Estimated by a model fitted to DFT

Compound, Functional, Remark, Work of separation [J/m²]
P42/mnm MoO2(100) on P4/nmm ZrS(001), ML-predicted r2SCAN+rVV10, -, 0.88
Cu3Al(100)/Li(100), ML-predicted r2SCAN+rVV10, -, 1.76
Nb3Si2(110)/VP(10-10), ML-predicted r2SCAN+rVV10, -, 3.95
Pb(100)/4H SiC(11-20), ML-predicted r2SCAN+rVV10, this method failed a lab check: work of separation, 1.29
Ca(111) on GeO2(110) (rutile structure), ML-predicted r2SCAN+rVV10, this method failed a lab check: a work of adhesion's change between two substrates, 2.68
I4/mmm Ca4As2O(101) on Fm-3m LiI(100), ML-predicted r2SCAN+rVV10, -, 0.71
Mo5Ge3(100)/TiSi(110), ML-predicted r2SCAN+rVV10, -, 2.6
P-3m1 CaO2H2(0001) on Pbcm TlF(001), ML-predicted r2SCAN+rVV10, -, 0.33
TiSb2(112)/MoN(11-20), ML-predicted r2SCAN+rVV10, -, 2.52
SmRh(111)/Sb2Te(0001), ML-predicted r2SCAN+rVV10, -, 2.19
Ta6S(100)/AlP(110), ML-predicted r2SCAN+rVV10, this method failed a lab check: work of separation, 2.28
WC(10-10)/CuBSe2(110), ML-predicted r2SCAN+rVV10, this method failed a lab check: work of separation, 1.31
TbAs(100)/LaSF(001), ML-predicted r2SCAN+rVV10, this method failed a lab check: work of separation, 1.19
Sn(110)/Ta6S(001), ML-predicted r2SCAN+rVV10, -, 3.49
NiSi(001)/CdBr2(0001), ML-predicted r2SCAN+rVV10, this method failed a lab check: work of separation, 0.3
SnSe2(0001)/MgGeP2(110), ML-predicted r2SCAN+rVV10, -, 0.26
Fd-3m PrPt2(110) on R-3m Ti5Al2C3(0001), ML-predicted r2SCAN+rVV10, -, 4.08
CuS2(100)/MgAl2O4(100), ML-predicted r2SCAN+rVV10, this method failed a lab check: work of separation, 0.96
In(001)/SiGe(110), ML-predicted r2SCAN+rVV10, this method failed a lab check: work of separation, 1.58
Fd-3m SrPd2(110) on Cmcm ZrGe2(010), ML-predicted r2SCAN+rVV10, -, 2.73
Ni(111)/Co2Al9(001), ML-predicted r2SCAN+rVV10, -, 4.12
Hf3Te2(001)/TiSi(110), ML-predicted r2SCAN+rVV10, -, 0.66
Hf(0001)/Nb3Te(100), ML-predicted r2SCAN+rVV10, -, 4
Tc(10-11)/YH2(110), ML-predicted r2SCAN+rVV10, -, 2.6